Ag2Ga6InTi2B (Cmmm), vacancy-mediated Ga self-diffusion, path: the easiest by ML-r2SCAN on a learned potential's paths → barrier height for migration 0.53 eV
V3Rh/β-Ga2O3(100) interface by ML-r2SCAN with HSE06 band edges (remark: this method failed a lab check) → barrier height ΦBn 0.23 eV
Al(001) on W-ended WC(0001) (tungsten carbide structure) by ML-r2SCAN+rVV10 (remark: this method failed a lab check) → interfacial work of separation 4.13 J m-2
amorphous Si39Y31Al19Ta11 oxynitride with 12% N by an ML model of a learned potential → mass density (ρ) 4.19 g/cm³
SrMn2F6 (P-31m) by ML-hybrid DFT (HSE06) → clamped-ion dielectric permittivity ε(∞) 2.09
TaSe2 (0001) (P63/mmc) by ML-rev-vdW-DF2 → E_surf 0.18 J m-2
Rb2UOS3 (Immm) by ML-r2SCANh → static dielectric constant 12.8
PtBa2O3N (P1) by ML-DFT (r2SCAN) → ΔEf -1.67 eV/atom
Rh(100) covered by NbPd3(001), fit 2 by ML-r2SCAN+rVV10 (remark: this method failed a lab check) → interfacial work of separation 5.72 J m-2
BiAlO3/NaTa0.5Sb0.5O3 heterojunction on LaAlO3(001) by an ML model of a dielectric-dependent hybrid+SOC (remark: this method failed a lab check) → conduction band step from the first layer to the second layer 1.17 eV
Ca3As2 (Ia-3), neutral Ca vacancy, Ca-rich by ML-DFT (r2SCAN) → E_form 4.75 eV
HfN(100)/1L GaTe contact by ML-r2SCAN+rVV10 with HSE06 band edges (remark: this method failed a lab check) → barrier height ΦBn 0.39 eV